| formula | space group | system | theory | remark | result |
|---|---|---|---|---|---|
| ZnSe/ZnSeTe (Te fraction 0.125) heterostructure, (110) orientation, at the in-plane lattice constant of Al₀.₃₇₅Ga₀.₆₂₅Sb | - | - | ML-HSE06 + spin-orbit coupling | this method failed a lab check | VBO (ZnSe − ZnSe₀.₈₇₅Te₀.₁₂₅) -0.2 eV |
| Co(0001) on VB(101) (CrB structure) | - | - | ML-r2SCAN+rVV10 | this method failed a lab check | interfacial work of separation 4.5 J/m2 |
| FrBaSeF | P4/nmm, no. 129 | (100) face, from the bulk band edges | ML-DFT (r2SCAN) | - | ionization potential 3.8 eV |
| WIr/CdS(101̄0) | - | - | ML-r2SCAN with HSE06 band edges | this method failed a lab check | electron barrier height 0.2 eV |
| SrCa(NO₂)₄·2H₂O | C2/c, no. 15 | - | ML-DFT (r2SCAN) | - | effective mass of a hole (m*h) 12 m₀ |
| Ba3NbP3O | Pnma | at 300 K | ML-DFT (r2SCAN) | - | lattice thermal conductivity κl in the absence of isotopic disorder 2.3 W m⁻¹ K⁻¹ |
| Mg2CuF6 | Cmce | (110) surface, from the bulk band edges | ML-hybrid DFT (HSE06) | - | ionization potential 9.5 eV |
| γ-WFe₂O₆ | - | (100) face | ML-DFT (r2SCAN) | - | OOH adsorption energy (r2SCAN) 4.2 eV |